Machine-learning estimates for possibly hypothetical materials (not first-principles results):

Formula; Symmetry; System; Method; Remark; Result
I41/amd ThSiO4(110) on Fm-3m SrS(100); -; -; ML-r2SCAN+rVV10; this method failed a lab check; work of interfacial separation 0.58 J/m^2
La2HfTiS7; Ima2; -; ML-r2SCAN; without LO-TO splitting; ω_max(Γ) 390 cm^-1
NiPt3Ge4; P21/m; Ni and Pt on each other's sites, charge: 0; ML-r2SCAN; -; formation energy of a pair of neighbouring anti-site defects 0.10 eV
Im-3m W(110) on P4/nmm AgLaOS(102); -; -; ML-r2SCAN+rVV10; this method failed a lab check; work of interfacial separation 2.16 J/m^2